Crystal; Symmetry; Case; Method; Remark; Result
ZrCo₂Si₂; I4/mmm, No. 139; -; ML-DFT-r2SCAN; -; intrinsic resistivity at 300 K 11.7 uOhm cm
bilayer ThSiTe; -; -; ML-r2SCAN+rVV10; this method failed a lab check; work of separation W_sep 0.360 J/m^2
ordered SrTe₀.₅S₀.₅ (001); P4/mmm, No. 123; from the bulk band edges; ML-DFT-HSE06; -; ionization energy 4.90 eV
CaCuMg₆O₈; P4/mmm, No. 123; -; ML-DFT-r2SCAN; -; intrinsic resistivity at 300 K 35.3 uOhm cm
single-layer MoTe₂ on an Al(100) electrode; -; -; ML-r2SCAN+rVV10 with HSE06 band edges; this method failed a lab check; n-type Schottky barrier height 0.63 eV
SrCaMg₂P₂F₂; P4/nmm, No. 129; -; ML-DFT-r2SCAN; -; bulk modulus 60 GPa
single-layer PbI₂ on an Ag(100) electrode; -; -; ML-r2SCAN+rVV10 with HSE06 band edges; this method failed a lab check; n-type Schottky barrier height -0.25 eV
Ba₇Hf₄O₁₅; I4/mmm, No. 139; -; ML-r2SCAN+rVV10; -; hole effective mass m_h* 3.15 m₀